Machine-learning estimates for real and hypothetical materials (not simulated directly).

compound, space group, system, theory, remark, result
TaRh6V5, P2/m, (001) surface, ML-RPBE, -, adsorption energy of N by RPBE -1.29 eV
orthorhombic PrC6N9, No. 63, "point defect V_C^0, C-rich", ML-r2SCAN, -, formation energy 0.84 eV
monoclinic CaMgBe4P4, No. 4, -, ML-r2SCAN, -, hole mass 0.47 m_e
orthorhombic Li2Ag3OsO6, No. 70, -, ML-DD-r2SCANH, -, predicted band gap 0.58 eV
a-(Ta2O5)0.582(Al2O3)0.236(HfO2)0.182, -, -, ML-r2SCAN+rVV10, a learned potential made the glass, formation energy -3.13 eV/atom
monoclinic Ni12AgAu3, No. 12, -, "ML-r2SCAN, from the Fermi surface", -, mean plasma frequency 5.21 eV
monoclinic ZnBe2Te3, No. 5, -, ML-r2SCAN+rVV10, -, bulk modulus 57 GPa
(110)-oriented tetragonal MgCdIn2 surface, No. 123, -, an ML model of the study of adsorption in HSE06+D4 (starting from r2SCAN's structures), -, adsorption energy of CO by HSE06+D4 -0.36 eV
monoclinic C13H12O4, No. 4, -, ML-r2SCAN, -, mean lattice thermal conductivity with one isotope of each element at 300 K by the Boltzmann equation in r2SCAN 1.29 W/(m K)
Hf3GeO8, P-43m, interstitial Au, "an ML model of the study of a defect (r2SCAN, against HSE06's band edges)", further charges may be stable, "defect's formation energy in mid-gap, under the growth that favours it 7.44 eV"
trigonal BH2N, No. 158, -, ML-HSE06, -, predicted band gap 5.76 eV
SrSi on AlGaAs2 (001), -, -, ML-r2SCAN with HSE06 band edges, this method failed a lab check, electron barrier 0.72 eV
a-(ZrO2)0.919(Al2O3)0.049(Ta2O5)0.032, -, -, ML-r2SCAN+rVV10, a learned potential made the glass, formation energy -3.59 eV/atom
monoclinic PdZn2F8, No. 5, -, ML-HSE06, -, predicted band gap 3.39 eV
Hf3GeO7, P21/m, -, ML-GW (G₀W₀@r2SCAN), -, predicted band gap 4.69 eV
amorphous Ta63Co29Sr8, -, -, ML-r2SCAN, a learned potential made the glass; the modulus is about 15% above a fully relaxed glass's, Young's modulus 101 GPa